GaAs0.625Sb0.375/In0.9375Ga0.0625As0.3125P0.6875 heterojunction on In0.875Al0.125As(001); ML-HSE06 with spin–orbit coupling (remark: this method failed a lab check); VBO (first layer − the second layer) 0.6 eV